# Output of a DFT surrogate for possibly hypothetical materials (not simulated directly)

* film of TiPt₃ on AlN(101̄0): ML-r2SCAN with HSE06 band edges (remark: this method failed a lab check) Schottky barrier Φ_n 3.03 eV
* film of FeSn on Ge(100): ML-r2SCAN with HSE06 band edges (remark: this method failed a lab check) Schottky barrier Φ_n 0.56 eV